Machine-learning estimates, not calculations

According to ML-estimated HSE06, a Zn(Al)-V(Al) pair in AlAs has an E_bind for E_F at the VBM (positive means attraction) of 0.49 eV.
According to estimated HSE06, Lu migration by the vacancy mechanism in Si [Fd-3m] (diamond-cubic, on Si's site, paired with a vacancy of Si, charge +3) has a migration barrier of 2.44 eV.
According to ML-predicted HSE06, a Sb(Al)-Zn(Al) pair in AlN (remark: shallow levels aren't counted) has a transition level (1+/1-) above E_v of 4.09 eV.
According to ML-predicted HSE06, a Li(Hf)-Na(Hf) pair in monoclinic HfO2 has an E_bind for Li(Hf)′ + Na(Hf)′′′ → (Li(Hf)-Na(Hf))′′′′ (positive means attraction) of 0.49 eV.
At the ML-predicted HSE06 level, a La(In)-Si(In) pair in bixbyite In2O3 [No. 206] shows an E_bind for La(In)• + Si(In)• → (La(In)-Si(In))•• (positive means attraction) of 0.48 eV.
According to ML-HSE06, Y on Ga's site next to Zr on In's site in CuAu-I ordered InGaAs2 [P-4m2] (an ordered alloy) has an E_bind for Y(Ga)× + Zr(In)• → (Y(Ga)-Zr(In))• (positive means attraction) of 0.04 eV.
At the ML-estimated HSE06 level, a Lu(Be)-P(O) pair in wurtzite BeO [No. 186] shows an E_bind for Lu(Be)′ + P(O)′ → (Lu(Be)-P(O))′′ (positive means attraction) of 0.81 eV.
According to surrogate HSE06, a P(C)-Co(i) pair in 4H-CSi has an E_bind for P(C)• + Co(i)•• → (P(C)-Co(i))••• (positive means attraction) of -1.01 eV.
At the ML-predicted HSE06 level, B on Al's site next to La on Al's site in alpha-Al2O3 [R-3c] (remark: shallow levels aren't counted) shows a donor level (1+/0) above E_v of 1.28 eV.
At the estimated HSE06 level, Zn on Ge's site next to a vacancy of Ge in diamond-cubic Ge [Fd-3m] shows an E_bind for Zn(Ge)′′ + V(Ge)× → (Zn(Ge)-V(Ge))′′ (positive means attraction) of 0.99 eV.
According to surrogate HSE06, a Lu(Si)-Na(Hf) pair in tetragonal HfO4Si [No. 141] has an E_bind for Lu(Si)× + Na(Hf)′ → (Lu(Si)-Na(Hf))′ (positive means attraction) of 1.35 eV.
At the ML-predicted HSE06 level, interstitial In diffusion in garnet Al5O12Y3 (1+ charge state) shows a migration barrier of 0.82 eV.
According to estimated HSE06, an In(W)-Nb(W) pair in tungstenite (S2W) [No. 194] has an E_bind for In(W)′ + Nb(W)′ → (In(W)-Nb(W))′′ (positive means attraction) of -0.59 eV.
According to ML-estimated HSE06, Be on Ga's site next to Sr on Ga's site in β-Ga2O3 [C2/m] has an E_bind for neutral pair from neutral constituents (positive means attraction) of 1.29 eV.
At the estimated HSE06 level, a F(As)-Si(As) pair in AsGa (remark: shallow levels aren't counted) shows a transition level (1+/1-) above E_v of 0.96 eV.
According to surrogate r2SCAN, interstitial Ru diffusion in rhombohedral LiO3Ta (4+ charge state) has a migration barrier of 2.94 eV.